Surrogate-model predictions

Q: What does ML-estimated HSE06 give for Mn migration by the vacancy mechanism in In2O3 (Ia-3) (bixbyite, on In's site, paired with a vacancy of In, charge -4)?
A: The migration barrier is 2 eV.

Q: What does ML-estimated HSE06 give for the complex formed by an interstitial vanadium atom and an interstitial cobalt atom in hexagonal BN?
A: The E_bind (Co_i⁰ + vanadium_i⁰ ⇌ (Co_i-vanadium_i)⁰, > 0 is attractive) is 2.02 eV.

Task: estimate the ML-predicted HSE06 result for a vacancy of Al next to interstitial K in wurtzite AlN (P63mc) (remark: shallow levels aren't counted).
Answer: charge-state transition level (+/0) referenced to the VBM 1.18 eV

Task: estimate the ML-estimated HSE06 result for interstitial H next to interstitial Li in beta-Ga2O3 (C2/m).
Answer: E_bind (Fermi level at the host's own trapped hole's level, > 0 is attractive) -0.23 eV